Machine-learning estimates, not calculations

3C-CSi, diffusion of carbon-site cobalt via carbon vacancies, -1 charge state by ML-estimated DFT-r2SCAN -> migration barrier 4.96 eV